Estimates for ideal, clean interfaces

{"compound": "Cu(100)/Nb2O5(001)", "method": "ML-estimated r2SCAN+rVV10", "remark": "this method failed a lab check: work of separation", "work of separation W_sep [J/m^2]": 0.93}
{"compound": "BaSnO3(100)/BiOI(001)", "method": "ML-estimated r2SCAN+rVV10", "work of separation W_sep [J/m^2]": 0.38}
{"compound": "Pb(111)/HfS2(0001)", "method": "ML-estimated r2SCAN+rVV10", "remark": "this method failed a lab check: work of separation", "work of separation W_sep [J/m^2]": 0.48}
{"compound": "TiH2(101)/Pd2Si(10-10)", "method": "ML-estimated r2SCAN+rVV10", "work of separation W_sep [J/m^2]": 2.23}
{"compound": "In(110)/OsAl2(110)", "method": "ML-estimated r2SCAN+rVV10", "remark": "this method failed a lab check: work of separation", "work of separation W_sep [J/m^2]": 2.08}
{"compound": "Ca2PI(0001)/t-HfO2(001)", "method": "ML-estimated r2SCAN+rVV10", "work of separation W_sep [J/m^2]": 0.19}
{"compound": "TiSi2(001) [Fddd]/HfMo2(111)", "method": "ML-estimated r2SCAN+rVV10", "work of separation W_sep [J/m^2]": 4.67}
{"compound": "P4/mmm TaRu(101) on Pnma CaSc2O4(001)", "method": "ML-estimated r2SCAN+rVV10", "remark": "this method failed a lab check: work of separation", "work of separation W_sep [J/m^2]": 2.29}
{"compound": "film of TiN(001) on monoclinic tungsten trioxide-type WO3(−101)", "method": "ML-estimated r2SCAN+rVV10", "remark": "this method failed a lab check: a work of adhesion's change between two substrates", "work of separation W_sep [J/m^2]": 1.38}
{"compound": "B13C2(0001)/Ta4AlC3(0001)", "method": "ML-estimated r2SCAN+rVV10", "work of separation W_sep [J/m^2]": 5.26}
{"compound": "Pnma Sr2Si(100) on P63/mmc MoTe2(0001)", "method": "ML-estimated r2SCAN+rVV10", "work of separation W_sep [J/m^2]": 0.63}
{"compound": "LaAsTe(001)/rhombohedral CuAlO2(01-12)", "method": "ML-estimated r2SCAN+rVV10", "work of separation W_sep [J/m^2]": 0.69}